Surrogate-model predictions

crystal, method, remark, work of separation (WoS) [J m⁻²]
LaCu2(0001) (P6/mmm)/SrTl(111) (Pm-3m), ML-estimated r²SCAN+rVV10, -, 1.78
Sc3InN(110) (Pm-3m)/Hf3Te2(001) (I4/mmm), ML-estimated r²SCAN+rVV10, -, 1.22
IrGe(101) (Pnma)/Mo2B(101) (I4/mcm), ML-estimated r²SCAN+rVV10, -, 4.16
C(0001) (P63/mmc)/InF3(10-14) (R-3c), ML-estimated r²SCAN+rVV10, this method failed a lab check: work of separation, 0.3
Fe(110) (Im-3m)/Ba3P4(110) (Fdd2), ML-estimated r²SCAN+rVV10, this method failed a lab check: work of separation, 1.76
R-3m RbDyO2(10-14) on P63mc CdSe(11-20), ML-estimated r²SCAN+rVV10, -, 0.62
FeAl3Si2(001) (Pbcn)/Rh2S3(100) (Pbcn), ML-estimated r²SCAN+rVV10, this method failed a lab check: work of separation, 2.93
Fm-3m YP(100) on Fd-3m LaRu2(111), ML-estimated r²SCAN+rVV10, -, 1.6